Estimated by a model fitted to DFT

Calculations on the FePt(001)/NaErS2(10-14) interface with ML-estimated r2SCAN+rVV10 (remark: this method failed a lab check: work of separation) yield a separation work of 2.2 J m-2.
With ML-estimated r2SCAN+rVV10, we obtain for P4/mmm PdHg(101) on P6/mmm NbAu2(10-11) a separation work of 2.6 J m-2.
With ML-estimated r2SCAN+rVV10, we obtain for P63/mmc Mg(10-10) on F-43m AgI(111)A (remark: this method failed a lab check: work of separation) a separation work of 0.8 J m-2.
With ML-estimated r2SCAN+rVV10, we obtain for Pnma LaAsTe(101) on R-3m Sr2NI(11-20) a separation work of 1.1 J m-2.
With ML-estimated r2SCAN+rVV10, we obtain for the Co2MnSi(110)/Mg3Sb2(0001) interface (remark: this method failed a lab check: work of separation) a separation work of 1.7 J m-2.
With ML-estimated r2SCAN+rVV10, we obtain for the ThGe(100)/KAuO2(010) interface (remark: this method failed a lab check: work of separation) a separation work of 0.3 J m-2.
Calculations on the NiB(111)/Co2B(101) interface with ML-estimated r2SCAN+rVV10 yield a separation work of 5.3 J m-2.
With ML-estimated r2SCAN+rVV10, we obtain for the TiB(001)/MgB2(10-10) interface a separation work of 5.9 J m-2.